Estimated by a model fitted to DFT

Pnma Nb2C(100) on P-3m1 Ti2O(0001) by ML-predicted r2SCAN+rVV10 → work of separation 4.35 J/m²
C49 HfGe$_{2}$(010) on top of C49 ZrSi$_{2}$(001) by ML-predicted r2SCAN+rVV10 → work of separation 2.61 J/m²
cubic ZnGa$_{2}$O$_{4}$(110) on top of rhombohedral double perovskite Ba$_{2}$BiSbO$_{6}$(11$\bar{2}$0) by ML-predicted r2SCAN+rVV10 → work of separation 1.94 J/m²
β-Co(110) on top of orthorhombic InSbS$_{3}$(001) by ML-predicted r2SCAN+rVV10 (remark: this method failed a lab check: work of separation) → work of separation 2.42 J/m²
tetragonal Zr$_{5}$Te$_{4}$(110) on top of B2 SmRh(100) by ML-predicted r2SCAN+rVV10 → work of separation 2.23 J/m²
Pt$_{3}$Sn(111) on a MgSiN$_{2}$(100) substrate by ML-predicted r2SCAN+rVV10 (remark: this method failed its lab check) → work of separation 2.17 J/m²
Pm-3n Nb3Sn(100) on Fm-3m SrO(100) by ML-predicted r2SCAN+rVV10 (remark: this method failed a lab check: work of separation) → work of separation 1.61 J/m²
CaF2-type NiSi$_{2}$(111) on top of face-centered cubic Pd(111) by ML-predicted r2SCAN+rVV10 → work of separation 4.13 J/m²
R32 Ni3Se2(11-20) on R3m NiS(11-20) by ML-predicted r2SCAN+rVV10 → work of separation 2.09 J/m²
P-62m Pt2Ge(10-10) on I4/m Nb5Se4(110) by ML-predicted r2SCAN+rVV10 → work of separation 1.75 J/m²
P63/mmc MnSb(10-10) on Pm-3m NbRh3(100) by ML-predicted r2SCAN+rVV10 → work of separation 3.06 J/m²
hexagonal PtSn(10$\bar{1}$0) on top of tetragonal Mn$_{3}$Ga(001) by ML-predicted r2SCAN+rVV10 → work of separation 2.43 J/m²
Ag(001) on a LaPO$_{4}$(010) substrate by ML-predicted r2SCAN+rVV10 (remark: this method failed a lab check: a work of adhesion's change between two substrates) → work of separation 0.51 J/m²
R-3m RbLaSe2(11-20) on F-43m InSb(110) by ML-predicted r2SCAN+rVV10 → work of separation 0.83 J/m²
hexagonal close-packed Os(10$\bar{1}$1) on top of cubic CoAl(110) by ML-predicted r2SCAN+rVV10 → work of separation 5.13 J/m²
monoclinic TaTe$_{2}$(20$\bar{1}$) on top of orthorhombic Cu$_{2}$GeTe$_{3}$(101) by ML-predicted r2SCAN+rVV10 → work of separation 0.48 J/m²
MAX-phase Zr$_{2}$InN(0001) on top of rutile-type IrO$_{2}$(101) by ML-predicted r2SCAN+rVV10 → work of separation 6.27 J/m²
Fm-3m Al(111) on P6222 TaGe2(0001) by ML-predicted r2SCAN+rVV10 → work of separation 2.84 J/m²
Fd-3m SrPd2(110) on Pm-3m HoTl(100) by ML-predicted r2SCAN+rVV10 → work of separation 3.09 J/m²
NiAs-type RhTe(10$\bar{1}$0) on top of cubic TiIr$_{3}$(100) by ML-predicted r2SCAN+rVV10 → work of separation 3.11 J/m²
tetragonal Hf$_{2}$Ge(112) on top of trigonal SiO$_{2}$(10$\bar{1}$0) by ML-predicted r2SCAN+rVV10 (remark: this method failed a lab check: work of separation) → work of separation 3.39 J/m²
hexagonal Ti(0001) on top of cubic PrN(100) by ML-predicted r2SCAN+rVV10 (remark: this method failed a lab check: work of separation) → work of separation 2.75 J/m²
tetragonal NbAs(001) on top of cubic CsHgF$_{3}$(100) by ML-predicted r2SCAN+rVV10 (remark: this method failed a lab check: work of separation) → work of separation 4.41 J/m²
Rh(001) on a B-terminated Mo$_{2}$B(001) substrate by ML-predicted r2SCAN+rVV10 (remark: this method has passed no lab check, and failed one on pairs that react) → work of separation 5.4 J/m²